Estimates, from a fitted model

# ML-estimated fundamental band gap [eV]; ML-estimated Debye temperature [K]; ML-estimated formation enthalpy [eV/atom]
Te0.9Se0.1 0.47 152 -0.03
K₂SrTa₁.₉Sb₀.₁O₇ 3.82 421 -3.0
Pd₀.₉₄Pt₀.₀₆O₁.₉₆ 0.74 444 -0.40
Sr₂BNbO₆ 3.74 433 -3.1
Al₀.₄In₀.₆As₀.₇₅Sb₀.₂₅ (No. 216) 0.99 267 -0.35
AsGeNaSe₄ 1.91 172 -0.49
BiSBr₀.₃I₀.₇ 1.63 140 -0.46
Te0.98Ni0.02 0.37 153 -0.02
Na₃InB₂O₆ 4.40 455 -2.3
CsFeIn₀.₂₅B₀.₇₅Se₃ (No. 63) 1.55 166 -0.73
Cs₃KCo₃SiS₇ 2.01 200 -1.1
Rb₂TeSeS 1.48 163 -0.9
Sn₄HgSI₈ 1.70 111 -0.46
Sr₆Al₄B₁₄O₃₃ 5.62 510 -3.0
Sr₂Zn₀.₇₅Co₀.₂₅O₂Cu₂Se₂ 1.93 250 -1.6
Ho₂ZnS₄ 2.83 277 -2.0